Compound & Symmetry & Case & Functional & Remark & Result \\
\hline
cubic Ru$_3$Nb & Pm$\bar{3}$m & ruthenium vacancy (v$_\text{Ru}$) diffusion, path: the easiest & ML-r²SCAN on a learned potential's paths & - & activation barrier for hopping 1.36 eV \\
cubic Ga$_3$ScO$_6$ & Ia$\bar{3}$ & - & ML-HSE06, on the structure from r²SCANh & - & electronic contribution to the relative permittivity at the HSE06 level 3.87 \\
P42/mnm MgF2(110) on I41/a BaWO4(001) & - & - & ML-r²SCAN+rVV10 & this method failed a lab check & W$_{sep}$ 0.77 J m-2 \\
SnSe2 & P21/c & (11-1) surface & ML-r²SCAN+D4 & - & IP 5.98 eV \\
tetragonal Mo$_2$N(001) with a hexagonal La$_{10}$Si$_8$O$_3$(10$\bar{1}$0) overlayer & - & - & ML-r²SCAN+rVV10 & this method failed a lab check & W$_{sep}$ 2.48 J m-2 \\
AlN/In$_{0.125}$Al$_{0.625}$Ga$_{0.25}$N heterojunction (substrate: ZnO(0001)) & - & - & ML-HSE06 + spin-orbit coupling & this method failed a lab check & ΔE$_c$ (In$_{0.125}$Al$_{0.625}$Ga$_{0.25}$N relative to AlN) -0.98 eV \\
hexagonal Co$_3$Al$_2$Sm$_9$Ca & P$\bar{6}$ & - & ML-r2SCAN & - & modulus of rigidity 20.6 GPa \\
AgGaSn2Bi4 & I-42m & - & ML-HSE06 & - & estimated band gap 0.00 eV \\